formula; method; electron barrier [eV]
Pd(001) on Hf-ended SrHfO3(010) (orthorhombic perovskite structure); ML-r²SCAN+rVV10 with HSE06 band edges; 3.15
Re(0001) coating on ScN(001); ML-r²SCAN+rVV10 with HSE06 band edges; -0.24